At the ML model of a learned potential level, amorphous Y2O3-GeO2-Ta2O5 (molar ratio 32.3:49.6:18) shows a mass density ρm of 5.40 g/cc. According to an ML model of a learned potential, amorphous Se60Sb18As16Ga6 has a mass density ρm of 4.78 g/cc.